# Surrogate-model predictions for real and hypothetical materials

Compound; Theory; Remark; Formation energy [eV atom⁻¹]
melt-quenched amorphous Zr0.58Si0.16Ba0.15Hf0.11O1.85; ML-r²SCAN+rVV10; a learned potential made the glass; -3.53
amorphous Zr59La23Fe18 oxide; ML-r²SCAN+rVV10; a learned potential made the glass; -3.49
melt-quenched amorphous B0.88Si0.12O1.56; ML-r²SCAN+rVV10; a learned potential made the glass; -2.60
amorphous Zr50Si19Ti19B12 oxide; ML-r²SCAN+rVV10; a learned potential made the glass; -3.32
a-Fe0.78La0.11C0.07Mo0.04; ML-r2SCAN meta-GGA; a learned potential made the glass; 0.18
melt-quenched amorphous C0.75B0.14N0.11 (mass density 3.260 g cm⁻³); ML-r²SCAN+rVV10; a learned potential made the glass; 0.42
melt-quenched amorphous B0.45Si0.45P0.1O1.82; ML-r²SCAN+rVV10; a learned potential made the glass; -2.70
amorphous Ba52Fe48 oxynitride with 8% N; ML-r²SCAN+rVV10; a learned potential made the glass; -2.40
melt-quenched amorphous Se0.53Sb0.24Si0.16S0.07; ML-r²SCAN+rVV10; a learned potential made the glass; -0.30
amorphous Ba70Co20Ca10 oxynitride with 24% N; ML-r²SCAN+rVV10; a learned potential made the glass; -2.15
melt-quenched amorphous hafnium silicon oxynitride (Hf0.76Si0.24O0.8N0.8); ML-r²SCAN+rVV10; a learned potential made the glass; -2.51
amorphous Fe68P11Ti21; ML-r2SCAN meta-GGA; a learned potential made the glass; -0.15
amorphous Hf oxynitride with 17% N; ML-r²SCAN+rVV10; a learned potential made the glass; -3.37
melt-quenched amorphous Co0.38P0.28As0.22W0.12; ML-r2SCAN meta-GGA; a learned potential made the glass; -0.14
amorphous H34Si56C10 at 2.000 g/cm³; ML-r²SCAN+rVV10; a learned potential made the glass; 0.16
melt-quenched amorphous Ti0.37K0.36Hf0.27O1.46; ML-r²SCAN+rVV10; a learned potential made the glass; -3.22
melt-quenched amorphous Fe0.79S0.14Co0.07; ML-r2SCAN meta-GGA; a learned potential made the glass; -0.05
melt-quenched amorphous Nb0.5Zr0.28Al0.12Si0.1O2.19; ML-r²SCAN+rVV10; a learned potential made the glass; -3.10
melt-quenched amorphous N0.48H0.31Ta0.14C0.07 (mass density 1.964 g cm⁻³); ML-r²SCAN+rVV10; a learned potential made the glass; -0.74
melt-quenched amorphous Te0.36Ge0.33Se0.31; ML-r²SCAN+rVV10; a learned potential made the glass; -0.06
melt-quenched amorphous silicon-carbon-nitrogen-hydrogen (10 at.% Si, 18 at.% C, 19 at.% N and 53 at.% H, mass density 2.296 g cm⁻³); ML-r²SCAN+rVV10; a learned potential made the glass; -0.33
melt-quenched amorphous Te0.54S0.3Ge0.16; ML-r²SCAN+rVV10; a learned potential made the glass; -0.03
melt-quenched amorphous zirconium aluminum oxynitride (Zr0.51Al0.49O1.129N0.417); ML-r²SCAN+rVV10; a learned potential made the glass; -2.88
amorphous Ba25Te23O52; ML-r²SCAN+rVV10; a learned potential made the glass; -1.97